ML-r2SCAN+rVV10 gives elpasolite BiBr₆Cs₂Na a hole effective mass of 1.90 mₑ.
ML-r²SCAN gives YVIr2Al (I-4m2) an ω_p of 3.00 eV.